A fitted model's guesses for materials that may not exist:

With ML-HSE06, we obtain for cadmium on the calcium site in potassium calcium fluoride in Pnma (remark: further charges may be stable) a charge-state transition level (−/0) referenced to the VBM of 7.8 eV. With ML-r2SCAN+rVV10 with HSE06 band edges, we obtain for lithium on the cadmium site in CdSnSbP in Cc (remark: further charges may be stable) a charge-state transition level (−/0) referenced to the VBM of 0.0 eV.